Approximate values from a learned model for known or invented materials:

ML-r2SCAN+rVV10 run on 1L phosphorene on a NiTe2 electrode finished: unrelaxed work of adhesion = 0.34 J/m2
ML-r2SCAN+rVV10 run on 1L GaTe on a PdBi2 electrode finished: unrelaxed work of adhesion = 0.27 J/m2
ML-r2SCAN+rVV10 run on 1L ZrNCl on a TaN(100) electrode finished: unrelaxed work of adhesion = 1.36 J/m2
ML-r2SCAN+rVV10 run on 1L MoSe2 on an In(101) electrode finished: unrelaxed work of adhesion = 0.44 J/m2